Output of a DFT surrogate (not calculations).

ML-r²SCAN+rVV10 with HSE06 band edges run on P-3m1 TiTe2(0001) on R-3c NdAlO3(0001) (remark: this method failed a lab check; 4f levels left out) finished: electron barrier = 3.1 eV
ML-r²SCAN+rVV10 run on trigonal SnS2 (0001) on top of bcc Ta (111), coincidence cell 2 (remark: this method failed a lab check) finished: work of separation = 4.3 J/m²
ML-r²SCAN run on CaSrCuO3 (P-43m) (remark: without LO-TO splitting) finished: top optical phonon = 554 cm-1
ML-r²SCAN run on film of FeCo2Si on AlN (10-10) finished: interface energy = 3.4 J/m²
ML-r²SCAN run on crystalline TiAgSn2 on amorphous ZrO2 (remark: a learned potential made the glass; this method failed a lab check) finished: effective work function = 3.9 eV
ML-r²SCAN+rVV10 run on cubic NdSe (100) on top of orthorhombic SrZrO3 (101) (remark: this method failed a lab check) finished: work of separation = 1.3 J/m²
ML-r²SCAN+rVV10 run on monolayer Bi2Te3 on WSi2(110) finished: unrelaxed work of separation = 1.3 J/m²
ML-r²SCAN+rVV10 run on orthorhombic InSbS3 (001) on top of cubic CuCl (110) (remark: this method failed a lab check) finished: work of separation = 0.3 J/m²